Crystal, Space group, Method, Centre of the most intense infrared absorption band [cm⁻¹]
LaYSn2Se4, P2/m, ML-r2SCAN+rVV10 and r2SCAN, 102
Zn2Ge2As3P, C2, ML-DFT (r2SCAN), 336
Sc3NdSe6, P21/m, ML-DFT (r2SCAN), 186
ordered Zn0.5Cd0.5InSeS2, P21/m, ML-r2SCAN+rVV10 and r2SCAN, 214
LaB3RuWO10, C2/c, ML-DFT (r2SCAN), 1261
MnTiGe2O6, C2/c, ML-r2SCAN+U and HSE06, 583
MoAl2Ba3O9, P-3m1, ML-DFT (r2SCAN), 240
Mn4Y8Ra5O21, Fmmm, ML-r2SCAN+U and HSE06, 295
C20H25NO4, P1, ML-r2SCAN and HSE06, 1885
Sc6FeSn3Se13, P-1, ML-r2SCAN+rVV10 and r2SCAN, 184
Rh2Ba2As3, C2/m, ML-DFT (r2SCAN), 207
Sr2Pd3O8, C2/m, ML-r2SCAN+U and HSE06, 509